Approximate values from a learned model for known or invented materials (not calculations):

Q: What does ML-DFT (r2SCAN) give for the RuSb/BeTe(110) metal-semiconductor junction?
A: The interfacial energy is 0.8 J m-2.

Task: estimate the ML-r2SCAN+rVV10 result for the (010) surface of Mg2HgTe3 [Cc].
Answer: ionization energy 5.9 eV

Q: What does ML-DFT (r2SCAN) give for the (0001) surface of Zr2Ni [P-3m1]?
A: The γ_surf is 1.6 J m-2.

Task: estimate the ML-DFT (r2SCAN) result for Li2Mg3Si2 [R3m].
Answer: isotopically pure average lattice thermal conductivity at room temperature (r2SCAN, BTE) 3 W/(m K)

Task: estimate the ML-DFT (r2SCAN) result for the neutral niobium vacancy in Nb2Ni [I4/mcm] (in the niobium-rich limit).
Answer: formation energy E_f 3.2 eV

Task: estimate the ML-r2SCAN+rVV10 result for SrSn4Te5 [Immm].
Answer: electron band mass 0.17 m0

Q: What does ML-r2SCAN with HSE06 band edges give for Si on V's site in YVO4 [I41/amd] (remark: further charges may be stable)?
A: The charge-state transition level (0/1+) referenced to the VBM is 0.6 eV.

Task: estimate the ML-r2SCAN with HSE06 band edges result for Sb on O's site in Ga2O3 [Pbcn] (remark: further charges may be stable).
Answer: charge-state transition level (1-/0) referenced to the VBM 3.5 eV